Rough figures, taken from calculations and perturbed at random

monoclinic HfO2, nearest-neighbor pair of a S_O substitution and carbon substituting for oxygen / approximate HSE06 (remark: a level of C_O–S_O may be missing) / energy lowering upon pairing, C_O(0) + S_O(0) → C_O–S_O(0) 2.08 eV